Compound	Space group	Case	Theory	Remark	Result
BaCu2O2(001)/ZnAl2Se4(001) interface, fit 2	-	-	ML-r²SCAN+rVV10	this method failed a lab check	work of separation 1.55 J/m²
orthorhombic Cs3Sc3Al3BrO10	Cmm2	-	ML-r2SCAN meta-GGA	-	static dielectric constant 10.6
cubic Ni5Mg4Si4	P-43m	neutral Ni vacancy, Ni-rich growth conditions	ML-r2SCAN meta-GGA	-	formation energy 0.75 eV
amorphous Ti15.5Al13.3La8.1O63.1	-	-	ML-r²SCAN+rVV10	a learned potential made the glass	Young's modulus 114 GPa